Machine-learning estimates, not calculations

ML-estimated r2SCAN+rVV10 run on C2/m NbSb2(20-1)/Cmcm ZrSi2(010) junction finished: work of separation W_sep = 2.49 J/m^2
ML-estimated r2SCAN+rVV10 run on Pm-3n Nb3Sn(100) on Pm-3m NiAl(110) finished: work of separation W_sep = 3.06 J/m^2
ML-estimated r2SCAN+rVV10 run on Fm-3m Rh(110)/P6_3/mmc Ru(0001) junction finished: work of separation W_sep = 4.71 J/m^2
ML-estimated r2SCAN+rVV10 run on Fd-3m YIr2(110) on R-3 MgTiO3(01-12) (remark: this method failed a lab check: work of separation) finished: work of separation W_sep = 1.78 J/m^2
ML-estimated r2SCAN+rVV10 run on P2_1/c XeF3(11-1)/P4/nmm PbBrF(001) junction finished: work of separation W_sep = 0.29 J/m^2
ML-estimated r2SCAN+rVV10 run on F-43m CdS(100)/Ibam Na3AgO2(110) junction finished: work of separation W_sep = 1.12 J/m^2
ML-estimated r2SCAN+rVV10 run on Fm-3m NiSi2(110)/I-42m Cu2CdSnS4(001) junction (remark: this method failed a lab check: work of separation) finished: work of separation W_sep = 0.75 J/m^2
ML-estimated r2SCAN+rVV10 run on I-42d CuInSe2(110)/Pm-3m SrTiO3(110) junction finished: work of separation W_sep = 0.97 J/m^2